These calculated values have been blurred a little, so none is exact

| Formula | Space group | Case | Theory | Remark | Result |
|---|---|---|---|---|---|
| alpha-Ge | - | S_Ge-Sn_Ge pair | approximate HSE06 | - | pair binding energy (Fermi energy at mid-gap, energy released on pairing) 0.16 eV |
| α-quartz SiO2 | P3_221 | B_Si-V_O pair | approximate HSE06 | - | pair binding energy (Fermi energy at the valence band edge, energy released on pairing) 2.55 eV |
| monoclinic HfO2 | P21/c | N on O's site next to Nb on Hf's site | approximate HSE06 | - | pair binding energy (N_O^4+ + Nb_Hf^+ → (N_O–Nb_Hf)^5+, energy released on pairing) -1.04 eV |
| 3C-SiC | F-43m | B on C's site next to a vacancy of Si | approximate HSE06 | B_C–v_Si(+1) can rearrange into a lower defect; v_Si can rearrange into a lower defect | pair binding energy (B_C^+ + V_Si^0 → (B_C–V_Si)^+, energy released on pairing) 1.84 eV |
| zinc-blende GaAs | F-43m | Si on Ga's site next to interstitial H | approximate HSE06 | - | pair binding energy (neutral defects, energy released on pairing) 2.29 eV |
| ZnGaInO4 | P2/m | Al_Ga-V_O pair, an ordered alloy | approximate HSE06 | - | pair binding energy (Fermi energy at the valence band edge, energy released on pairing) 0.31 eV |
| wurtzite GaN | - | Si_Ga-F_i pair | approximate HSE06 | Si_Ga–F_i(+2) can rearrange into a lower defect; F_i can rearrange into a lower defect | pair binding energy (Fermi energy at the valence band edge, energy released on pairing) -0.07 eV |
| CuAu-I ordered InGaAs2 | P-4m2 | vacancy of As next to a vacancy of In, an ordered alloy | approximate HSE06 | v_In can rearrange into a lower defect | pair binding energy (neutral defects, energy released on pairing) 2.47 eV |
| θ-Al2O3 | C2/m | F on O's site next to a vacancy of Al | approximate HSE06 | - | pair binding energy (F_O^+ + V_Al^- → (F_O–V_Al)^0, energy released on pairing) 1.25 eV |
| zinc-blende InP | F-43m | P_In-Zn_In pair | approximate HSE06 | - | pair binding energy (P_In^0 + Zn_In^- → (P_In–Zn_In)^-, energy released on pairing) 0.48 eV |
| rutile SnO2 | - | Al_Sn-In_Sn pair | approximate HSE06 | - | pair binding energy (Al_Sn^- + In_Sn^- → (Al_Sn–In_Sn)^2-, energy released on pairing) -0.85 eV |
| ZrSiO4 | I41/amd | F on O's site next to a vacancy of Si | approximate HSE06 | F_O–v_Si(+1) can rearrange into a lower defect; the host may rearrange around F_O–v_Si(+1); F_O–v_Si can rearrange into a lower defect; v_Si(0) can rearrange into a lower defect; the host may rearrange around v_Si(0); v_Si can rearrange into a lower defect | pair binding energy (F_O^+ + V_Si^0 → (F_O–V_Si)^+, energy released on pairing) 1.78 eV |
| hexagonal La2O3 | P-3m1 | Al_La-F_O pair | approximate HSE06 | - | pair binding energy (Al_La^0 + F_O^+ → (Al_La–F_O)^+, energy released on pairing) 0.52 eV |
| ZrHfO4 | Pc | Al_Hf-W_Hf pair, an ordered alloy | approximate HSE06 | - | pair binding energy (Al_Hf^0 + W_Hf^2+ → (Al_Hf–W_Hf)^2+, energy released on pairing) 0.55 eV |
| β-Si3N4 | - | C_Si-O_N pair | approximate HSE06 | the host may rearrange around O_N(0) | pair binding energy (C_Si^0 + O_N^0 → (C_Si–O_N)^0, energy released on pairing) 2.33 eV |
| cubic AlAs | - | O_As-Te_As pair | approximate HSE06 | the host may rearrange around O_As–Te_As(0) | pair binding energy (neutral defects, energy released on pairing) 1.43 eV |
| wurtzite ZnO | P6_3mc | Ag_Zn-Ga_Zn pair | approximate HSE06 | - | pair binding energy (Ag_Zn^- + Ga_Zn^+ → (Ag_Zn–Ga_Zn)^0, energy released on pairing) 0.72 eV |
| baddeleyite (ZrO2) | - | Si_Zr-H_i pair | approximate HSE06 | some electrons of Si_Zr(-2) may be the host's own | pair binding energy (Fermi energy at the conduction band edge, energy released on pairing) 0.97 eV |
| Si2N2O | Cmc21 | vacancy of O next to interstitial H | approximate HSE06 | - | pair binding energy (V_O^0 + H_i^- → (V_O–H_i)^-, energy released on pairing) 1.48 eV |
| BN | F-43m | C_N-Si_B pair | approximate HSE06 | - | pair binding energy (Fermi energy at the conduction band edge, energy released on pairing) 1.1 eV |
| HfSiO4 | I41/amd | vacancy of O next to a vacancy of O | approximate HSE06 | - | pair binding energy (V_O^0 + V_O^+ → (V_O–V_O)^+, energy released on pairing) 1.19 eV |
| bixbyite In2O3 | - | N_O-Zn_In pair | approximate HSE06 | - | pair binding energy (N_O^4+ + Zn_In^0 → (N_O–Zn_In)^4+, energy released on pairing) 2.51 eV |
| 2H-WSe2 | P6_3/mmc | Cl_Se-H_i pair | approximate HSE06 | - | pair binding energy (Fermi energy at mid-gap, energy released on pairing) -0.27 eV |
| molybdenite (MoS2) | P6_3/mmc | O_S-Re_Mo pair | approximate HSE06 | the donor level of Re_Mo is probably too deep | pair binding energy (O_S^0 + Re_Mo^0 → (O_S–Re_Mo)^0, energy released on pairing) 0.04 eV |
| tetragonal SrTiO3 | I4/mcm | vacancy of O next to a vacancy of Sr | approximate HSE06 | sensitive to the host's soft mode; the perfect host can distort, which the reference lacks | pair binding energy (V_O^2+ + V_Sr^2- → (V_O–V_Sr)^0, energy released on pairing) 0.07 eV |
| wurtzite AlN | P6_3mc | Hf_Al-H_i pair | approximate HSE06 | - | pair binding energy (neutral defects, energy released on pairing) 3.74 eV |
| MgO | Fm-3m | Na_Mg-Sc_Mg pair | approximate HSE06 | - | pair binding energy (Na_Mg^- + Sc_Mg^+ → (Na_Mg–Sc_Mg)^0, energy released on pairing) 0.12 eV |
| rhombohedral LaAlO3 | R-3c | N on O's site next to a vacancy of O | approximate HSE06 | - | pair binding energy (Fermi energy at the conduction band edge, energy released on pairing) 0.29 eV |
| diamond cubic Si | - | Ge_Si-V_Si pair | approximate HSE06 | - | pair binding energy (Ge_Si^0 + V_Si^+ → (Ge_Si–V_Si)^+, energy released on pairing) 0.28 eV |